A fitted model's guesses for materials that may not exist:

Q: What does ML-r2SCAN+rVV10 with HSE06 band edges give for CaF$_2$(110) on InAs(110)?
A: The valence-band edge of CaF$_2$ above that of InAs is -5.3 eV.